monoclinic SrLi2P2N6 in C2/m, No. 12 / ML-r2SCAN shifted to the HSE06 gap / birefringence at long wavelengths 0.122
triclinic Zr7CrO16 in P1, No. 1 / ML-DFT (r2SCAN) / magnetisation 0.081 T
tetragonal CuPd4Y5 in P4/mmm, No. 123 / ML-DFT (r2SCAN) / absorption of a small sphere in water (400 to 700 nm) 32.9 μm²/μm³
tetragonal CuMnSc6 in I4/mmm, No. 139 / ML-DFT (r2SCAN) / density 3.73 g/cm³